Properties predicted by machine learning (not simulated directly)

Compound & Space group & Theory & Result \\
\hline
LiFe$_{2}$Be$_{15}$ & P$\bar{6}$m2, no. 187 & ML-r2SCAN, quasi-harmonic to first order & mean linear thermal expansion at 300 K by r2SCAN 11.4 10⁻⁶/K \\
K2Ge2Se3 & P-1 & ML-r2SCAN, quasi-harmonic to first order & mean linear thermal expansion at 300 K by r2SCAN 27.6 10⁻⁶/K \\
CaAl$_{4}$Sb$_{2}$O$_{12}$ & I4/m, no. 87 & ML-r²SCAN & mean linear thermal expansion at 300 K 5.4 ppm/K \\
MgZr2O5 & Cmcm & ML-r2SCAN, quasi-harmonic to first order & mean linear thermal expansion at 300 K by r2SCAN 5.7 10⁻⁶/K \\
Ti5InSb2 & I4/mcm & ML-r2SCAN, quasi-harmonic to first order & mean linear thermal expansion at 300 K by r2SCAN 10.0 10⁻⁶/K \\
Ni$_{15}$PtGe$_{4}$ & P4/mmm, no. 123 & ML-r2SCAN, quasi-harmonic to first order & mean linear thermal expansion at 300 K by r2SCAN 12.1 10⁻⁶/K \\
Ti$_{5}$P$_{4}$ & R$\bar{3}$m, no. 166 & ML-r2SCAN, quasi-harmonic to first order & mean linear thermal expansion at 300 K by r2SCAN 8.9 10⁻⁶/K \\
Ba$_{3}$Mg$_{2}$InGe$_{6}$ & P$\bar{6}$, no. 174 & ML-r²SCAN & mean linear thermal expansion at 300 K 16.1 ppm/K \\
YTi$_{3}$N$_{4}$ & R$\bar{3}$m, no. 166 & ML-r2SCAN, quasi-harmonic to first order & mean linear thermal expansion at 300 K by r2SCAN 8.2 10⁻⁶/K \\
Sc$_{2}$Mn$_{2}$V$_{2}$Sn$_{3}$O$_{16}$ & Ama2, no. 40 & ML-r²SCAN & mean linear thermal expansion at 300 K 6.5 ppm/K \\
AuSi & Imma & ML-r2SCAN, quasi-harmonic to first order & mean linear thermal expansion at 300 K by r2SCAN 6.6 10⁻⁶/K \\
CdSiP$_{2}$ & I$\bar{4}$2d, no. 122 & ML-r2SCAN, quasi-harmonic to first order & mean linear thermal expansion at 300 K by r2SCAN 5.0 10⁻⁶/K \\